| Compound | Symmetry | Functional | Elastic constant (C66) [GPa] |
|---|---|---|---|
| ZrRu₂Si₂ | I4mm, No. 107 | ML-DFT-r2SCAN | 143.8 |